# ML estimates for known or invented materials

## CuGdH3O7S (Pnma, #62), 300 K
ML-r2SCAN+U results
lattice thermal conductivity: 1.91 W/(m K)

## Cu3O12Sr5TaW (P1, #1), 300 K
ML-r2SCAN+U results
lattice thermal conductivity: 1.72 W/(m K)